Properties predicted by machine learning for known or invented materials (not first-principles results):

Within ML-r2SCAN+rVV10 with HSE06 band edges, thortveitite-structured Y2Si2O7(111) covered by Fe(110) is found to have an n-SBH of 2.2 eV. Within ML-DFT-r2SCAN, the (110) surface of CuGa2Ti2(PTi4) (C2) is found to have an E_surf of 2.0 J m-2. Within ML-r2SCAN+rVV10, Hf(0001) on TaC(110) (rock salt structure) (remark: this method failed a lab check) is found to have a work of separation W_sep of 5.3 J m-2. BiCa on amorphous ZrO2 with 4.5 O/nm² between them was studied in ML-DFT-r2SCAN (remark: a learned potential made the glass; this method failed a lab check), where its eWF equals 4.0 eV. the junction between BiAl0.75Sc0.25O3 and PbZr0.25Ge0.75O3 (substrate: K0.5Ag0.5TaO3(001)) was studied in an ML model of a dielectric-dependent hybrid with spin–orbit coupling (remark: this method failed a lab check), where its hole barrier from BiAl0.75Sc0.25O3 into PbZr0.25Ge0.75O3 equals -0.2 eV. Within ML-r2SCAN+rVV10, a neutral tellurium vacancy in La2PTe3 (P4/nmm) (Te-rich growth conditions) is found to have a formation enthalpy of 0.9 eV. TiBr2 (P-3m1) was studied in ML-r2SCAN+U+rVV10, where its bulk elastic modulus equals 21 GPa. Within ML-HSE06 with spin–orbit coupling, the junction between In0.125Al0.875As0.375P0.625 and Si0.46875Ge0.40625Sn0.125 (substrate: GaAs(001)) (remark: this method failed a lab check) is found to have an electron barrier from In0.125Al0.875As0.375P0.625 into Si0.46875Ge0.40625Sn0.125 of 0.1 eV. The (150) surface plane of YCuSnSeS2 (Cmcm) was studied in ML-DFT-r2SCAN, where its E_vac − E_VBM equals 4.9 eV. The (021) surface plane of CuCrO4 (Pnma) (from the bulk band edges) was studied in ML-DFT-r2SCAN, where its E_vac − E_VBM equals 7.7 eV. Within ML-r2SCAN and r2SCAN+rVV10, Cd4Se3O (Pmn21) is found to have an ε∞ of 6.6. Ca2CdWO6 (R3) was studied in ML-DFT-r2SCAN (remark: without LO-TO splitting), where its ω_max(Γ) equals 809 1/cm. Within ML-HSE06 with spin–orbit coupling, In0.75Al0.25P/In0.5625Al0.125Ga0.3125As on Si(001) (remark: this method failed a lab check) is found to have an electron barrier from In0.75Al0.25P into In0.5625Al0.125Ga0.3125As of -0.3 eV. Within ML-DFT-r2SCAN, V3Pd/AlGaN2(10-10) is found to have an interface energy of 1.3 J m-2. Within ML-r2SCAN with HSE06 band edges, an interstitial carbon atom in ordered In0.25Al0.75P (P-43m) (in the growth regime where the defect forms most readily) (remark: further charges may be stable) is found to have a defect formation energy at mid-gap of 4.3 eV. Zr5Ge2C2 (Cmce) was studied in ML-DFT-r2SCAN, where its G-modulus equals 80 GPa. Within ML-DFT-r2SCAN, Sc2CoGa8 (P4/mmm) is found to have a plasma energy of 5.0 eV. Within ML-r2SCAN+rVV10, ordered AsPoI0.25Cl0.75 (R3m) is found to have a formation enthalpy of -0.3 eV atom⁻¹. BaAgAuS2 (Cmme) (temperature: 300) was studied in ML-DFT-r2SCAN, where its isotropic average of the lattice thermal conductivity tensor at 300 K without isotopic disorder (phonon Boltzmann equation, r2SCAN meta-GGA) equals 0.7 W/m-K. The (151) surface plane of Sn5Ni (Cmmm) was studied in ML-r2SCAN+rVV10, where its E_surf equals 0.6 J m-2. amorphous La74Al20Hf3Ba3 oxide was studied in ML-r2SCAN with HSE06's shift (remark: a learned potential made the glass; this method failed a lab check), where its estimated E_Tauc equals 5.1 eV. A silicon-on-aluminum antisite defect in ZnAl6SiP8 (P3m1) was studied in ML-DFT-HSE06 (remark: further charges may be stable), where its transition level ε(0/+) measured from the VBM equals 1.8 eV. MgSi2Ni9Sb4Te (P-4m2) was studied in ML-DFT-r2SCAN, where its formation enthalpy equals -0.3 eV atom⁻¹. Within ML-DFT-HSE06, LaCrO4 (C2/c) is found to have an ε∞ of 4.3.